Task: estimate the ML-DFT (r2SCAN) result for Bi₃Rh₃O₁₁ (Pmmn).
Answer: Drude plasma frequency 1.5 eV